Surrogate-model predictions for possibly hypothetical materials (not first-principles results):

ML-r2SCAN, quasi-harmonic to first order predicts that HgLuO₂ [R3̄m] has a r²SCAN orientation-averaged coefficient of linear thermal expansion at 300 K of 5.5 ppm/°C.

ML-DFT-r2SCAN predicts that Ba₈Ga₂In [Cmm2] has a predicted VBM–CBM gap of 0.00 eV.

an ML model of the study of adsorption in HSE06+D4 (starting from r2SCAN+rVV10's structures) predicts that the Cu₃In(011̄8) surface [R3̄m] has an energy change on hydrogen adsorption using the HSE06 hybrid functional with Grimme's D4 dispersion of -0.34 eV.

ML-r2SCAN+rVV10 predicts that the Al₃InO₆(001) surface [P1̄] has an ionisation energy of 6.83 eV.

ML-r2SCAN+rVV10 with HSE06 band edges predicts that the Sb(0001)/ZnF₂(110) (rutile structure) interface has an n-type barrier height of 0.85 eV.

ML-DFT-r2SCAN gives Zr4ZnGaGe2 [R3m] a G of 65 GPa.

ML-r2SCAN+rVV10 predicts that Y2ZnS4 [Fd-3m] (at 300 K) has a lattice thermal conductivity κ_pure of isotopically pure material of 6.2 W/(m·K).

ML-DFT-r2SCAN predicts that the Cu₃O₁₂Ru₄(110) surface [Im3̄] has an electron work function of 5.63 eV.